Surrogate-model predictions

P-62m Pd2Ge(10-10) on Pm-3m VRh3(100) by estimated r2SCAN+rVV10 → W_sep 4.2 J m⁻²
hexagonal gallium(II) sulfide (0001) on cubic potassium chloride (110) by estimated r2SCAN+rVV10 → W_sep 0.2 J m⁻²
hexagonal Pt2B(0001) on trigonal Ni2In3(0001) by estimated r2SCAN+rVV10 → W_sep 3 J m⁻²
tetragonal Y2BiO2(101) on tetragonal VNi3(101) by estimated r2SCAN+rVV10 → W_sep 2.5 J m⁻²
hexagonal tungsten disulfide (0001) on cubic silicon(110) by estimated r2SCAN+rVV10 → W_sep 0.3 J m⁻²
Ir(111) on NiGe(111) (MnP structure) by estimated r2SCAN+rVV10 (remark: this method has passed no lab check, and failed one on pairs that react) → W_sep 3.7 J m⁻²
fcc cobalt(111) on tetragonal BaNb7O9(001) by estimated r2SCAN+rVV10 → W_sep 1.7 J m⁻²
tetragonal TiGa3(112) on trigonal lithium hexafluorozirconate (10-10) by estimated r2SCAN+rVV10 (remark: this method failed a lab check: work of separation) → W_sep 0.3 J m⁻²
orthorhombic LaRh(111) on cubic rubidium hydride (110) by estimated r2SCAN+rVV10 (remark: this method failed a lab check: work of separation) → W_sep 0.9 J m⁻²
rock-salt mercury polonide (110) on α-Po(100) by estimated r2SCAN+rVV10 → W_sep 0.7 J m⁻²
fluorite-type nickel disilicide (110) on monoclinic molybdenum dioxide (010) by estimated r2SCAN+rVV10 → W_sep 1.7 J m⁻²
L10 NbIr(100) on orthorhombic YGe3(001) by estimated r2SCAN+rVV10 → W_sep 3.7 J m⁻²
aluminum(111) on a niobium pentoxide (111) substrate by estimated r2SCAN+rVV10 (remark: this method failed a lab check: a work of adhesion's change between two substrates) → W_sep 1.1 J m⁻²
fcc cobalt(110) on rhombohedral SrZrN2(10-14) by estimated r2SCAN+rVV10 (remark: this method failed a lab check: work of separation) → W_sep 2.4 J m⁻²
orthorhombic Nb3B4(001) on monoclinic Pd5B2(201) by estimated r2SCAN+rVV10 → W_sep 4.1 J m⁻²
P6/mmm YSi2(10-10) on C2/m TaSb2(001) by estimated r2SCAN+rVV10 → W_sep 2.5 J m⁻²
rock-salt lithium fluoride (100) on scheelite-type SrZnF4(001) by estimated r2SCAN+rVV10 → W_sep 0.6 J m⁻²
tetragonal dimolybdenum boride (001) on orthorhombic cobalt sulfarsenide (100) by estimated r2SCAN+rVV10 (remark: this method failed a lab check: work of separation) → W_sep 3.6 J m⁻²
bcc vanadium(100) on cubic boron phosphide (100) by estimated r2SCAN+rVV10 (remark: this method failed a lab check: work of separation) → W_sep 4.7 J m⁻²
strontium(001) on a calcium titanate (001) substrate by estimated r2SCAN+rVV10 (remark: this method failed a lab check: a work of adhesion's change between two substrates) → W_sep 1 J m⁻²
L12 HfIr3(111) on hexagonal iron monostannide (0001) by estimated r2SCAN+rVV10 → W_sep 4.9 J m⁻²
vanadium(110) on a lanthanum hexaboride (111) substrate by estimated r2SCAN+rVV10 (remark: this method has passed no lab check, and failed one on pairs that react) → W_sep 3.6 J m⁻²
rhombohedral RbDyS2(11-20) on orthorhombic Li2PdO2(001) by estimated r2SCAN+rVV10 → W_sep 0.6 J m⁻²
cubic iridium(110) on fcc palladium(111) by estimated r2SCAN+rVV10 → W_sep 4.4 J m⁻²